Values estimated by a neural network for possibly hypothetical materials (not simulated directly).

ML-DFT (r2SCAN) predicts that HfSiO₄ with a Ti₃Mg overlayer, with 7 interfacial O atoms per nm² (remark: a learned potential made the glass; this method failed a lab check) has an effective work function of 3.77 eV.